| compound | theory | remark | modulus of elasticity in tension [GPa] |
|---|---|---|---|
| glassy Zr0.4Al0.37Hf0.23O1.81 | ML-r²SCAN+rVV10 | a learned potential made the glass | 147 |